## 1L hafnium diselenide in contact with tantalum diselenide
ML-r2SCAN+rVV10 results
unrelaxed work of separation: 0.26 J/m²

## 1L bismuth oxyiodide in contact with tin(101)
ML-r2SCAN+rVV10 results
unrelaxed work of separation: 0.27 J/m²